Machine-learning estimates, not calculations

At the ML-predicted r2SCAN+rVV10 level, Pm-3m TbMg(100) on P-6m2 TaN(10-11) shows an ideal work of separation (W_sep) of 3.51 J/m2.
According to ML-predicted r2SCAN+rVV10, Na(110) on a HfO2(100) (polar orthorhombic hafnia type) substrate (remark: this method failed a lab check: a work of adhesion's change between two substrates) has a separation work of 0.9 J/m2.
At the ML-predicted r2SCAN+rVV10 level, NbIr3(110) (Pm-3m) deposited on Na(100) (Im-3m) shows an ideal work of separation (W_sep) of 2.08 J/m2.
At the ML-predicted r2SCAN+rVV10 level, YRh2(110) (Fd-3m) deposited on CuInS2(110) (I-42d) (remark: this method failed a lab check: work of separation) shows an ideal work of separation (W_sep) of 2.43 J/m2.
According to ML-predicted r2SCAN+rVV10, La(111) on TiC(110) (rock salt structure) (remark: this method has passed no lab check, and failed one on pairs that react) has a separation work of 3.66 J/m2.
According to ML-predicted r2SCAN+rVV10, CsCl(100) (Pm-3m) deposited on BiVO4(010) (C2/c) has an ideal work of separation (W_sep) of 0.22 J/m2.
According to ML-predicted r2SCAN+rVV10, Ga(010) on a CrB-structured VB(101) substrate (remark: this method has passed no lab check, and failed one on pairs that react) has a separation work of 2.89 J/m2.
At the ML-predicted r2SCAN+rVV10 level, P63/mmc Ti(0001) on P63/mmc NiSb(10-10) shows an ideal work of separation (W_sep) of 3.17 J/m2.
According to ML-predicted r2SCAN+rVV10, Ce(001) on a rutile-structured OsO2(110) substrate (remark: this method has passed no lab check, and failed one on pairs that react) has a separation work of 5.34 J/m2.
According to ML-predicted r2SCAN+rVV10, Ti(0001) (P63/mmc) deposited on ZrW2(111) (Fd-3m) has an ideal work of separation (W_sep) of 5.65 J/m2.
At the ML-predicted r2SCAN+rVV10 level, F-43m ZnS(110) on Immm CsS(011) shows an ideal work of separation (W_sep) of 0.25 J/m2.
At the ML-predicted r2SCAN+rVV10 level, NbSe3(10-1) (P21/m) deposited on MoSi2(001) (I4/mmm) shows an ideal work of separation (W_sep) of 0.68 J/m2.
According to ML-predicted r2SCAN+rVV10, Pnma NiSi(001) on R-3c GaF3(01-12) (remark: this method failed a lab check: work of separation) has an ideal work of separation (W_sep) of 1.06 J/m2.
According to ML-predicted r2SCAN+rVV10, Ni3Sn4(001) (C2/m) deposited on Ti2C(100) (Fd-3m) has an ideal work of separation (W_sep) of 2.47 J/m2.
According to ML-predicted r2SCAN+rVV10, CuZn(110) on a Mn5Si3-structured Ti5Si3(10−10) substrate (remark: this method has passed no lab check, and failed one on pairs that react) has a separation work of 3.48 J/m2.
According to ML-predicted r2SCAN+rVV10, ZrSi(010) (Cmcm) deposited on PdCu3(100) (Pm-3m) has an ideal work of separation (W_sep) of 4.12 J/m2.
At the ML-predicted r2SCAN+rVV10 level, Pm-3m Fe4N(100) on Fm-3m CsH(110) (remark: this method failed a lab check: work of separation) shows an ideal work of separation (W_sep) of 0.64 J/m2.
At the ML-predicted r2SCAN+rVV10 level, Ba3TiS5(001) (I4/mcm) deposited on ScF3(100) (Pm-3m) shows an ideal work of separation (W_sep) of 1.05 J/m2.
At the ML-predicted r2SCAN+rVV10 level, RuO2(101) (P42/mnm) deposited on Ta2N(0001) (P-31m) shows an ideal work of separation (W_sep) of 5.92 J/m2.
At the ML-predicted r2SCAN+rVV10 level, P63/mmc Ti(0001) on R-3m LiRhO2(10-14) (remark: this method failed a lab check: work of separation) shows an ideal work of separation (W_sep) of 5.75 J/m2.
According to ML-predicted r2SCAN+rVV10, YSi2(10-11) (P6/mmm) deposited on LaNbO4(22-1) (C2/c) (remark: this method failed a lab check: work of separation) has an ideal work of separation (W_sep) of 0.98 J/m2.
At the ML-predicted r2SCAN+rVV10 level, W(110) (Im-3m) deposited on InF3(0001) (R-3c) (remark: this method failed a lab check: work of separation) shows an ideal work of separation (W_sep) of 1.35 J/m2.
At the ML-predicted r2SCAN+rVV10 level, YSi2(10-10) (P6/mmm) deposited on TiAl(101) (P4/mmm) shows an ideal work of separation (W_sep) of 2.6 J/m2.
At the ML-predicted r2SCAN+rVV10 level, LaRu2(111) (Fd-3m) deposited on Ni2B(110) (I4/mcm) shows an ideal work of separation (W_sep) of 3.25 J/m2.
According to ML-predicted r2SCAN+rVV10, Ti4O5(100) (I4/m) deposited on Nb4O5(101) (P42/nmc) has an ideal work of separation (W_sep) of 3.01 J/m2.
According to ML-predicted r2SCAN+rVV10, Bi(0001) (R-3m) deposited on TaB2(10-11) (P6/mmm) has an ideal work of separation (W_sep) of 0.87 J/m2.
According to ML-predicted r2SCAN+rVV10, NdPt2(111) (Fd-3m) deposited on Al(111) (Fm-3m) has an ideal work of separation (W_sep) of 3.36 J/m2.
At the ML-predicted r2SCAN+rVV10 level, YGe(010) (Cmcm) deposited on GaP(110) (F-43m) (remark: this method failed a lab check: work of separation) shows an ideal work of separation (W_sep) of 1.49 J/m2.
According to ML-predicted r2SCAN+rVV10, BAs(111)B (F-43m) deposited on Ca3GeO(110) (Imma) has an ideal work of separation (W_sep) of 1.88 J/m2.
At the ML-predicted r2SCAN+rVV10 level, PtGe2(110) (Pnnm) deposited on Co(111) (Fm-3m) shows an ideal work of separation (W_sep) of 2.79 J/m2.
At the ML-predicted r2SCAN+rVV10 level, Li2Se(111) (Fm-3m) deposited on ZnS(10-10) (P63mc) shows an ideal work of separation (W_sep) of 0.45 J/m2.
At the ML-predicted r2SCAN+rVV10 level, La(001) on a FeSi-structured RhSi(110) substrate (remark: this method has passed no lab check, and failed one on pairs that react) shows a separation work of 2.95 J/m2.